Estimated by a model fitted to DFT

At the ML-estimated HSE06 level, Be on Zn's site next to Ca on Zn's site in ZnTe (space group F-43m) shows a binding energy of the complex (energy released on pairing) for Be$_{\mathrm{Zn}}^{0}$ + Ca$_{\mathrm{Zn}}^{0}$ -> (Be$_{\mathrm{Zn}}$–Ca$_{\mathrm{Zn}}$)$^{0}$ of 0.16 eV.
According to ML-predicted HSE06, migration of the manganese interstitial in bixbyite Sc$_2$O$_3$ (4+ charge state) has a migration barrier of 1.92 eV.
According to ML-HSE06, migration of the oxygen interstitial in GaAs (2- charge state) has a migration barrier of 1.82 eV.
At the estimated HSE06 level, a nearest-neighbor H$_{\mathrm{i}}$–Cd$_{\mathrm{Sn}}$ pair in rutile SnO$_2$ shows a binding energy of the complex (energy released on pairing) for neutral pair from neutral constituents of 2.98 eV.
According to estimated r2SCAN, diffusion of the I$_{\mathrm{N}}$-Vac$_{\mathrm{N}}$ complex in orthorhombic Si$_2$N$_2$O (1+ charge state) has a migration barrier of 4.58 eV.
At the surrogate HSE06 level, a nearest-neighbor Cu$_{\mathrm{i}}$–Sn$_{\mathrm{Al}}$ pair in α-Al$_2$O$_3$ (space group R$\bar{3}$c) shows a binding energy of the complex (energy released on pairing) for Sn$_{\mathrm{Al}}^{1+}$ + Cu$_{\mathrm{i}}^{2+}$ -> (Sn$_{\mathrm{Al}}$–Cu$_{\mathrm{i}}$)$^{3+}$ of -0.9 eV.
At the ML-estimated HSE06 level, a nearest-neighbor Te$_{\mathrm{O}}$–Be$_{\mathrm{Ti}}$ pair in rutile TiO$_2$ (space group P4$_2$/mnm) shows a binding energy of the complex (energy released on pairing) for Be$_{\mathrm{Ti}}^{2-}$ + Te$_{\mathrm{O}}^{2+}$ -> (Be$_{\mathrm{Ti}}$–Te$_{\mathrm{O}}$)$^{0}$ of 1.5 eV.
According to estimated HSE06, migration of the cobalt interstitial in hexagonal BN (2+ charge state) has a migration barrier of 0.46 eV.
According to surrogate HSE06, F on O's site next to Nb on Ga's site in β-Ga2O3 (space group C2/m) has a binding energy of the complex (energy released on pairing) for Fermi level in the middle of the gap of -0.95 eV.
According to ML-estimated HSE06, Ti on La's site next to interstitial O in hexagonal La2O3 (space group P-3m1) (remark: shallow levels aren't counted) has a transition level ε(1−/2−) measured from the VBM of 4.25 eV.
According to ML-predicted HSE06, diffusion of the Sr$_{\mathrm{Si}}$-Vac$_{\mathrm{Si}}$ complex in 4H-SiC (2+ charge state) has a migration barrier of 5.04 eV.
At the ML-HSE06 level, diffusion of the C$_{\mathrm{O}}$-Vac$_{\mathrm{O}}$ complex in monoclinic ZrO$_2$ (2+ charge state) shows a migration barrier of 2.27 eV.
At the ML-estimated HSE06 level, Mg on Si's site next to a vacancy of Si in alpha-quartz SiO2 (space group P3221) (remark: shallow levels aren't counted) shows a transition level ε(4−/5−) measured from the VBM of 6.52 eV.
At the ML-predicted HSE06 level, Na on Mg's site next to interstitial Ni in MgO (space group Fm-3m) (remark: shallow levels aren't counted) shows a transition level ε(2+/1+) measured from the VBM of 0.93 eV.
According to ML-estimated HSE06, C on O's site next to Sr on Zr's site in HfZrO4 (space group Pc) (an ordered alloy) (remark: shallow levels aren't counted) has a transition level ε(4+/2+) measured from the VBM of 2.86 eV.
According to ML-predicted HSE06, a nearest-neighbor Vac$_{\mathrm{Ga}}$–Ga$_{\mathrm{Zn}}$ pair in InGaZnO$_4$ (space group P2/m) (modeled as an ordered alloy) has a binding energy of the complex (energy released on pairing) for Ga$_{\mathrm{Zn}}^{1+}$ + Vac$_{\mathrm{Ga}}^{3-}$ -> (Ga$_{\mathrm{Zn}}$–Vac$_{\mathrm{Ga}}$)$^{2-}$ of 1.24 eV.